crystal & method & remark & result \\
\hline
In0.9375Ga0.0625As0.25P0.75/InAs on InAs0.4375P0.5625(001) & ML-HSE06 + SOC & this method failed a lab check & conduction band offset (InAs relative to In$_{0.9375}$Ga$_{0.0625}$As$_{0.25}$P$_{0.75}$) -0.35 eV \\
Ga$_{0.3125}$Al$_{0.6875}$N/In$_{0.1875}$Al$_{0.5}$Ga$_{0.3125}$N heterojunction on a (10$\bar{1}$0) Al$_{0.5}$Ga$_{0.5}$N substrate & ML-HSE06 + SOC & this method failed a lab check & conduction band offset (In$_{0.1875}$Al$_{0.5}$Ga$_{0.3125}$N relative to Al$_{0.6875}$Ga$_{0.3125}$N) -0.79 eV \\
Si0.15625Ge0.84375/Si0.15625Ge0.8125Sn0.03125 on GaAs(001) & ML-HSE06 + SOC & this method failed a lab check & conduction band offset (Si$_{0.15625}$Ge$_{0.8125}$Sn$_{0.03125}$ relative to Si$_{0.15625}$Ge$_{0.84375}$) 0.00 eV \\
Cd$_{0.625}$Zn$_{0.375}$Se/Hg$_{0.125}$Zn$_{0.5625}$Cd$_{0.3125}$Se heterojunction on a (001) InAs$_{0.625}$P$_{0.375}$ substrate & ML-HSE06 + SOC & this method failed a lab check & conduction band offset (Hg$_{0.125}$Zn$_{0.5625}$Cd$_{0.3125}$Se relative to Zn$_{0.375}$Cd$_{0.625}$Se) -0.06 eV \\
Al$_{0.75}$Ga$_{0.25}$As$_{0.875}$P$_{0.125}$/In$_{0.1875}$Al$_{0.1875}$Ga$_{0.625}$As$_{0.75}$Sb$_{0.25}$ heterojunction on a (110) GaAs substrate & ML-HSE06 + SOC & this method failed a lab check & conduction band offset (In$_{0.1875}$Al$_{0.1875}$Ga$_{0.625}$As$_{0.75}$Sb$_{0.25}$ relative to Al$_{0.75}$Ga$_{0.25}$As$_{0.875}$P$_{0.125}$) -0.13 eV \\
zinc selenide/GaSb$_{0.375}$As$_{0.625}$ heterojunction on a (110) GaAs substrate & ML-HSE06 + SOC & this method failed a lab check & conduction band offset (GaAs$_{0.625}$Sb$_{0.375}$ relative to ZnSe) 0.04 eV \\
ZnTe$_{0.3125}$Se$_{0.6875}$/In$_{0.8125}$Ga$_{0.1875}$As$_{0.5}$P$_{0.5}$ heterojunction on a (001) InP substrate & ML-HSE06 + SOC & this method failed a lab check & conduction band offset (In$_{0.8125}$Ga$_{0.1875}$As$_{0.5}$P$_{0.5}$ relative to ZnSe$_{0.6875}$Te$_{0.3125}$) -0.62 eV \\
InAs/Si0.71875Ge0.28125 on GaAs(001) & ML-HSE06 + SOC & this method failed a lab check & conduction band offset (Si$_{0.71875}$Ge$_{0.28125}$ relative to InAs) 0.24 eV \\
cadmium telluride/Al$_{0.6875}$In$_{0.3125}$Sb heterojunction on a (110) MgSe$_{0.1875}$Te$_{0.8125}$ substrate & ML-HSE06 + SOC & this method failed a lab check & conduction band offset (In$_{0.3125}$Al$_{0.6875}$Sb relative to CdTe) 0.34 eV \\
ZnS0.5625Te0.4375/Ge on Si(001) & ML-HSE06 + SOC & this method failed a lab check & conduction band offset (Ge relative to ZnS$_{0.5625}$Te$_{0.4375}$) -0.18 eV \\
InP$_{0.1875}$As$_{0.8125}$/Al$_{0.1875}$Ga$_{0.8125}$As$_{0.75}$Sb$_{0.25}$ heterojunction on a (001) InP substrate & ML-HSE06 + SOC & this method failed a lab check & conduction band offset (Al$_{0.1875}$Ga$_{0.8125}$As$_{0.75}$Sb$_{0.25}$ relative to InAs$_{0.8125}$P$_{0.1875}$) 0.52 eV \\
Zn$_{0.875}$Cd$_{0.0625}$Mg$_{0.0625}$Se/Ga$_{0.375}$Al$_{0.625}$As heterojunction on a (001) Ge substrate & ML-HSE06 + SOC & this method failed a lab check & conduction band offset (Al$_{0.625}$Ga$_{0.375}$As relative to Zn$_{0.875}$Cd$_{0.0625}$Mg$_{0.0625}$Se) 0.37 eV \\
Ga$_{0.875}$In$_{0.125}$As/Cd$_{0.8125}$Hg$_{0.1875}$S heterojunction on a (001) InAs$_{0.1875}$P$_{0.8125}$ substrate & ML-HSE06 + SOC & this method failed a lab check & conduction band offset (Hg$_{0.1875}$Cd$_{0.8125}$S relative to In$_{0.125}$Ga$_{0.875}$As) -0.18 eV \\
Hg0.6875Zn0.3125Te/Hg0.375Cd0.625S0.3125O0.6875 on CdTe(001) & ML-HSE06 + SOC & this method failed a lab check & conduction band offset (Hg$_{0.375}$Cd$_{0.625}$S$_{0.3125}$O$_{0.6875}$ relative to Hg$_{0.6875}$Zn$_{0.3125}$Te) -0.36 eV \\
gallium antimonide/AlP$_{0.1875}$As$_{0.8125}$ heterojunction on a (001) InP substrate & ML-HSE06 + SOC & this method failed a lab check & conduction band offset (AlAs$_{0.8125}$P$_{0.1875}$ relative to GaSb) -0.40 eV \\
Ge/CdS0.625Se0.375 on InP(110) & ML-HSE06 + SOC & this method failed a lab check & conduction band offset (CdS$_{0.625}$Se$_{0.375}$ relative to Ge) 0.02 eV \\
In$_{0.3125}$Al$_{0.6875}$As$_{0.3125}$Sb$_{0.6875}$/AlSb$_{0.875}$As$_{0.125}$ heterojunction on a (110) InP substrate & ML-HSE06 + SOC & this method failed a lab check & conduction band offset (AlAs$_{0.125}$Sb$_{0.875}$ relative to In$_{0.3125}$Al$_{0.6875}$As$_{0.3125}$Sb$_{0.6875}$) -0.07 eV \\
Hg0.4375Zn0.4375Cd0.125Te/CdS0.125Te0.875 on In0.0625Al0.4375Ga0.5As0.5Sb0.5(001) & ML-HSE06 + SOC & this method failed a lab check & conduction band offset (CdS$_{0.125}$Te$_{0.875}$ relative to Hg$_{0.4375}$Zn$_{0.4375}$Cd$_{0.125}$Te) 0.05 eV \\
AlP/GaAs0.9375P0.0625 on GaP(001) & ML-HSE06 + SOC & this method failed a lab check & conduction band offset (GaAs$_{0.9375}$P$_{0.0625}$ relative to AlP) 0.57 eV \\
Mg$_{0.375}$Zn$_{0.625}$Te/In$_{0.4375}$Ga$_{0.5625}$As$_{0.0625}$Sb$_{0.9375}$ heterojunction on a (001) InAs substrate & ML-HSE06 + SOC & this method failed a lab check & conduction band offset (In$_{0.4375}$Ga$_{0.5625}$As$_{0.0625}$Sb$_{0.9375}$ relative to Zn$_{0.625}$Mg$_{0.375}$Te) -0.87 eV \\
indium phosphide/Ga$_{0.5625}$Al$_{0.4375}$As heterojunction on a (001) GaSb substrate & ML-HSE06 + SOC & this method failed a lab check & conduction band offset (Al$_{0.4375}$Ga$_{0.5625}$As relative to InP) 0.17 eV \\
In$_{0.4375}$Al$_{0.375}$Ga$_{0.1875}$As/Al$_{0.25}$In$_{0.75}$P heterojunction on a (110) InP substrate & ML-HSE06 + SOC & this method failed a lab check & conduction band offset (In$_{0.75}$Al$_{0.25}$P relative to In$_{0.4375}$Al$_{0.375}$Ga$_{0.1875}$As) 0.16 eV \\
In$_{0.75}$Al$_{0.25}$As$_{0.625}$Sb$_{0.375}$/InSb$_{0.25}$As$_{0.75}$ heterojunction on a (001) GaSb substrate & ML-HSE06 + SOC & this method failed a lab check & conduction band offset (InAs$_{0.75}$Sb$_{0.25}$ relative to In$_{0.75}$Al$_{0.25}$As$_{0.625}$Sb$_{0.375}$) -0.42 eV \\
GaSb$_{0.75}$P$_{0.25}$/In$_{0.8125}$Al$_{0.1875}$As$_{0.125}$P$_{0.875}$ heterojunction on a (001) GaSb substrate & ML-HSE06 + SOC & this method failed a lab check & conduction band offset (In$_{0.8125}$Al$_{0.1875}$As$_{0.125}$P$_{0.875}$ relative to GaP$_{0.25}$Sb$_{0.75}$) -0.06 eV \\
Zn$_{0.25}$Cd$_{0.5625}$Mg$_{0.1875}$Se/Al$_{0.375}$In$_{0.625}$P heterojunction on a (110) AlP$_{0.25}$Sb$_{0.75}$ substrate & ML-HSE06 + SOC & this method failed a lab check & conduction band offset (In$_{0.625}$Al$_{0.375}$P relative to Zn$_{0.25}$Cd$_{0.5625}$Mg$_{0.1875}$Se) 0.28 eV \\
GaAs0.6875P0.3125/InP on GaAs(001) & ML-HSE06 + SOC & this method failed a lab check & conduction band offset (InP relative to GaAs$_{0.6875}$P$_{0.3125}$) -0.31 eV \\
Zn0.0625Cd0.9375Te/MgTe on Zn0.125Cd0.875Te(001) & ML-HSE06 + SOC & this method failed a lab check & conduction band offset (MgTe relative to Zn$_{0.0625}$Cd$_{0.9375}$Te) 1.00 eV \\
AlSb/CdS0.625Se0.3125Te0.0625 on Al0.5625Ga0.4375Sb(001) & ML-HSE06 + SOC & this method failed a lab check & conduction band offset (CdS$_{0.625}$Se$_{0.3125}$Te$_{0.0625}$ relative to AlSb) -1.23 eV \\
germanium/Zn$_{0.9375}$Hg$_{0.0625}$Se heterojunction on a (001) Si$_{0.6875}$Ge$_{0.3125}$ substrate & ML-HSE06 + SOC & this method failed a lab check & conduction band offset (Hg$_{0.0625}$Zn$_{0.9375}$Se relative to Ge) -0.12 eV \\
Al0.0625Ga0.9375As0.6875P0.3125/Hg0.3125Cd0.625Mg0.0625S on Zn0.4375Mg0.5625S(110) & ML-HSE06 + SOC & this method failed a lab check & conduction band offset (Hg$_{0.3125}$Cd$_{0.625}$Mg$_{0.0625}$S relative to Al$_{0.0625}$Ga$_{0.9375}$As$_{0.6875}$P$_{0.3125}$) -1.05 eV \\
Ga$_{0.8125}$Al$_{0.1875}$N/Ga$_{0.6875}$In$_{0.3125}$N heterojunction on a (0001) GaN substrate & ML-HSE06 + SOC & this method failed a lab check & conduction band offset (In$_{0.3125}$Ga$_{0.6875}$N relative to Al$_{0.1875}$Ga$_{0.8125}$N) -1.05 eV \\
Zn$_{0.25}$Cd$_{0.5}$Mg$_{0.25}$Se/indium phosphide heterojunction on a (001) InAs$_{0.156}$P$_{0.844}$ substrate & ML-HSE06 + SOC & this method failed a lab check & conduction band offset (InP relative to Zn$_{0.25}$Cd$_{0.5}$Mg$_{0.25}$Se) -0.08 eV \\